# Estimates from a network trained on simulations for materials that may not exist (not first-principles results)

Compound  Space group  Theory  Drude plasma energy ħΩ_p [eV]
MoPdPt4  C2/m  ML-r2SCAN  4.7
RbLaPmCo  C2/m  ML-r2SCAN  1.9
Ti5CrNiC7  P-1  ML-r2SCAN  2.4
BaYPd2In4  Amm2  ML-r2SCAN  3.7
Sc2Mn3Ga10B  P-4m2  ML-r2SCAN  2.6
Ir2AgSi2  I4/mmm  ML-r2SCAN  5.2
AgPtSe2  R3m  ML-r2SCAN+rVV10  3.8
MnPdCuGa  F-43m  ML-r2SCAN  7.2